ML estimates (not first-principles results).

With ML-r²SCAN+U, we obtain for a Bi6Ca4O13(031) slab (Amm2) an ionization energy of 5.09 eV.
With ML-r2SCAN, we obtain for Ba2Hf4PbS14Sn3 (Imm2) an optical dielectric constant calculated with r2SCAN of 8.2.
With ML-r2SCAN, we obtain for the amorphous SiO2/HfO2 interface modified by an oxide layer of 50 at.% Al and 50 at.% C on a cation basis (remark: a learned potential made the glass; this method failed a lab check; the HfO2 is largely crystalline) a ΔVT of -0.092 V.
With ML-r2SCAN, we obtain for BiHf2LaO12Sm2Sr2 (P1) an optical dielectric constant of 4.52.
Calculations on Au2O4Pb (I4_1/a) with ML-r2SCAN yield an electron effective mass of 1.84 m_0.
With ML-r²SCAN+rVV10 with HSE06 band edges, we obtain for C2/m CoGe(100) on Pm-3m LaAlO3(110) (remark: this method failed a lab check) an electron barrier height of 1.17 eV.
Calculations on C12H16Br2N2Na2O7S2 (C2) with ML-r²SCAN+rVV10 yield a compression modulus of 16.5 GPa.
With ML-r2SCAN, we obtain for amorphous Si31Mg6.8O49.2N13.1 (remark: a learned potential made the glass) a formation energy of -2.46 eV/atom.
Calculations on Gd3AlO6 (Cmc21) with ML-r²SCAN+U yield a predicted VBM–CBM gap of 4.63 eV.
With ML-r²SCAN+rVV10, we obtain for monolayer SnS on Sb(0001) an unrelaxed interfacial cleavage energy of 0.35 J/m^2.
Calculations on Ge3Li2MnO8 (R-3m) with ML-r²SCAN+U and HSE06 yield an ε(0) of 9.9.
Calculations on a lithium niobate(01-18) slab (R3m) (from the bulk band edges) with ML-HSE06 yield an ionization energy of 8.51 eV.